Estimated by a model fitted to DFT

Pbca HfO2 (010) on top of I4_1/amd SrCu2O2 (100) by ML-r2SCAN+rVV10 → ideal work of separation 1.76 J/m²
Cmcm CaAg (001) on top of Fm-3m ThN (100) by ML-r2SCAN+rVV10 → ideal work of separation 1.33 J/m²